Rough figures, taken from calculations and perturbed at random

Task: estimate the approximate DFT-HSE06 result for a Ti–O defect pair (Ti_Si–Oᵢ) in 4H-SiC (space group P6₃mc, No. 186).
Answer: pairing energy for EF at midgap (positive = bound) 1.35 eV